Rough figures, taken from calculations and perturbed at random

crystal & symmetry & system & method & E$_{c}$ − ε(-1/0) [eV] \\
\hline
wurtzite AlN & P63mc & Mg on Al's site next to Mg on Al's site & approximate HSE & 4.69 \\